Rough figures, taken from calculations and perturbed at random

According to approximate HSE06, the Al_Hf-Zr_Hf complex in o-HfO2 (space group Pca21) has a binding energy of the neutral pair of 0.01 eV.
At the approximate HSE06 level, the Al_Si-B_C pair in beta-SiC (remark: Al_Si(0) may not be converged) shows a binding energy for Al_Si(0) + B_C(0) → Al_Si–B_C(0) of 1.24 eV.
According to approximate HSE06, a C atom occupying a B site next to a B vacancy in bulk hexagonal BN (remark: v_B can rearrange into a lower defect) has a neutral-state association energy of 3.75 eV.
According to approximate HSE06, Y on the Al sublattice and Y occupying one Al site side by side in sapphire (Al2O3) has a (+1/0) level measured from the valence band maximum of 0.28 eV.